Compound	Symmetry	Functional	Remark	Result
VZn2Sn14Au7	Pnnm	ML-DFT-r2SCAN	-	plasma frequency 3.37 eV
rhombohedral Na$_{3}$CrS$_{3}$	R3c	ML-r²SCAN+rVV10	-	formation energy -1.17 eV per atom
orthorhombic Mg$_{3}$InP$_{3}$	Pnma	ML-DFT-r2SCAN	without LO-TO splitting	highest zone-center phonon 366 cm⁻¹
monoclinic K$_{3}$RbTlCd$_{3}$Bi$_{3}$Br$_{22}$	C2/m	ML-DFT-HSE06	-	estimated band gap 2.35 eV